These calculated values have been blurred a little, so none is exact

Calculations on the complex formed by a silicon-for-hafnium substitution and a lanthanum-for-hafnium substitution in monoclinic hafnium dioxide with approximate HSE06 yield a (0/−) defect level above the top of the valence band of 1.82 eV.